Surrogate-model predictions

α-quartz SiO2, complex of Hf on the Si site and Y substituting for Si | estimated HSE06 (remark: shallow levels aren't counted) | +1/0 thermodynamic level (from VBM): 1.18 eV
monoclinic HfO2 [P21/c], nearest-neighbour configuration of the N interstitial and a single P atom replacing Hf | estimated HSE06 (remark: shallow levels aren't counted) | transition level above valence band (+4/+3): 1.3 eV
4H-SiC, one Mn atom in an interstitial position paired with a single O interstitial at nearest-neighbour distance | ML-predicted HSE06 (remark: shallow levels aren't counted) | location of ε(+1/0) above the valence band edge: 2.28 eV
β-Si3N4 [P63/m], nearest-neighbour configuration of one C atom in an interstitial position and an extra Fe atom between lattice sites | ML-predicted HSE06 (remark: shallow levels aren't counted) | 0/-1 ionization level above the VBM: 3.38 eV
silicon, complex of the F_i defect and substitutional Ag on the Si site at nearest-neighbour separation | estimated HSE06 (remark: shallow levels aren't counted) | +1/0 ionization level above the VBM: 0.44 eV
HfZrO4 [Pc], Lu on Hf's site next to Sr on Hf's site, an ordered alloy | ML-predicted HSE06 (remark: shallow levels aren't counted) | +2/+1 level, VBM-referenced: 0.39 eV
θ-Al2O3 [C2/m], La_Al substitution next to a Si_O substitution | ML-HSE06 (remark: shallow levels aren't counted) | location of ε(0/-1) above the valence band edge: 4.26 eV
crystalline InGaZnO4, with Ga and Zn ordered in rows, Li atom occupying a Zn site next to a Na atom occupying a Ga site | ML-estimated HSE06 (remark: shallow levels aren't counted) | position of the -2/-3 level above the VBM: 1.75 eV
wurtzite GaN, nearest-neighbour pair of substitutional S on the N site and interstitial Fe | ML-estimated HSE06 (remark: shallow levels aren't counted) | transition level above valence band (+3/+2): 0.32 eV
rutile TiO2, Cu_Ti-V_Ti complex | ML-estimated HSE06 (remark: shallow levels aren't counted) | E(-5/-6) − E_VBM: 1.61 eV
β-Ga2O3, Ba on Ga's site next to Be on Ga's site | surrogate HSE06 (remark: shallow levels aren't counted) | E(0/-1) − E_VBM: 1.62 eV